# ML estimates for known or invented materials

Task: estimate the ML-r²SCAN+U result for MgCd₂(PO₄)₂ (space group P-1).
Answer: effective mass of holes 3.7 mₑ

Task: estimate the ML-DFT (r2SCAN) result for VGe2 on InGaP2(110).
Answer: areal energy density of the interface 0.98 J/m2

Task: estimate the ML-r²SCAN with HSE06 band edges result for Ti2N on AlGaSb2(110) (remark: this method failed a lab check).
Answer: n-type barrier height 0.41 eV

Task: estimate the ML-DFT (r2SCAN) result for LiTi₂N₃ (space group C2/c).
Answer: bulk modulus 195 GPa

Q: What does ML-r²SCAN with HSE06's shift give for SiLiOx glass (Si:Li = 66:34) (remark: a learned potential made the glass; this method failed a lab check)?
A: The predicted Tauc band gap is 6.81 eV.

Task: estimate the ML-DFT (r2SCAN) result for Fe4GeTe (space group P-62m).
Answer: electron-phonon resistivity at 300 K 55 uOhm cm

Q: What does ML-r²SCAN on a learned potential's paths give for diffusion of interstitial europium in Eu(OH)Cl (space group Pmc2₁) (ion charge: 1, path: the easiest)?
A: The diffusion barrier is 1.60 eV.

Q: What does ML-r²SCANh give for Sr4Sn11O26 (space group P1)?
A: The high-frequency dielectric constant is 3.45.

Task: estimate the ML-r²SCAN+rVV10 with HSE06 band edges result for NbIr₃(111)/GaPO₄(0001) (remark: this method failed a lab check).
Answer: n-type barrier height 2.32 eV

Q: What does ML-DFT (r2SCAN) give for Cr₂NiMoPd₁₂ (space group Pm)?
A: The G is 65 GPa.

Q: What does ML-DFT (r2SCAN) give for CaMg(O₂)₂ (space group C2)?
A: The G is 49.0 GPa.

Task: estimate the ML-HSE06+SOC result for the junction between In₀.₈₇₅Al₀.₁₂₅As₀.₅P₀.₅ and InₓAl₁₋ₓAs (x = 0.6875) on InP(001) (remark: this method failed a lab check).
Answer: conduction-band edge of In₀.₆₈₇₅Al₀.₃₁₂₅As above that of In₀.₈₇₅Al₀.₁₂₅As₀.₅P₀.₅ 0.03 eV